# A fitted model's guesses (not simulated directly)

ML-DFT (r2SCAN) predicts that amorphous In72Mn20Al8 oxide (remark: a learned potential made the glass) has a static dielectric constant of 15.6.
ML-DFT (r2SCAN) predicts that non-crystalline Zn$_{0.75}$Al$_{0.19}$Si$_{0.06}$O$_{1.16}$ (remark: a learned potential made the glass) has a static dielectric constant of 10.8.
ML-DFT (r2SCAN) gives non-crystalline hafnium zirconium silicon oxynitride (Zr/(Hf+Zr+Si) = 0.09, Si/(Hf+Zr+Si) = 0.08, N/(N+O) = 0.29) (remark: a learned potential made the glass) a static dielectric constant of 21.7.
ML-DFT (r2SCAN) gives non-crystalline silicon boron lanthanum oxynitride (B/(Si+B+La) = 0.29, La/(Si+B+La) = 0.24, N/(N+O) = 0.93) (remark: a learned potential made the glass) a static dielectric constant of 13.3.
ML-DFT (r2SCAN) predicts that amorphous B38N41H21 at 2.411 g/cm³ (remark: a learned potential made the glass) has a static dielectric constant of 6.57.
ML-DFT (r2SCAN) gives non-crystalline silicon-nitrogen-hydrogen (66 at.% Si, 24 at.% N and 10 at.% H, ρ = 2.312 g/cm³) (remark: a learned potential made the glass) a static dielectric constant of 12.7.
ML-DFT (r2SCAN) predicts that non-crystalline Ta$_{0.13}$Si$_{0.28}$C$_{0.12}$H$_{0.47}$ (ρ = 2.273 g/cm³) (remark: a learned potential made the glass) has a static dielectric constant of 13.4.
ML-DFT (r2SCAN) gives non-crystalline Zn$_{0.56}$Ga$_{0.2}$Si$_{0.18}$In$_{0.06}$O$_{1.31}$ (remark: a learned potential made the glass) a static dielectric constant of 10.7.
ML-DFT (r2SCAN) predicts that amorphous Fe64Hf21B15 oxide (remark: a learned potential made the glass) has a static dielectric constant of 14.4.
ML-DFT (r2SCAN) gives non-crystalline silicon boron oxynitride (B/(Si+B) = 0.22, N/(N+O) = 0.4) (remark: a learned potential made the glass) a static dielectric constant of 5.15.
ML-DFT (r2SCAN) predicts that non-crystalline Hf$_{0.47}$Nb$_{0.3}$Ti$_{0.23}$O$_{2.15}$ (remark: a learned potential made the glass) has a static dielectric constant of 21.9.
ML-DFT (r2SCAN) gives non-crystalline Ge$_{0.73}$Si$_{0.2}$Hf$_{0.07}$O$_2$ (remark: a learned potential made the glass) a static dielectric constant of 5.80.
ML-DFT (r2SCAN) gives non-crystalline Al$_{0.73}$Hf$_{0.15}$Mg$_{0.12}$O$_{1.51}$ (remark: a learned potential made the glass) a static dielectric constant of 10.3.
ML-DFT (r2SCAN) predicts that non-crystalline Si$_{0.46}$Sc$_{0.27}$Ti$_{0.23}$La$_{0.04}$O$_{1.84}$ (remark: a learned potential made the glass) has a static dielectric constant of 11.1.
ML-DFT (r2SCAN) predicts that amorphous Ca66Si34 oxide (remark: a learned potential made the glass) has a static dielectric constant of 10.6.
ML-DFT (r2SCAN) predicts that non-crystalline As$_{0.43}$Se$_{0.31}$S$_{0.26}$ (remark: a learned potential made the glass) has a static dielectric constant of 10.2.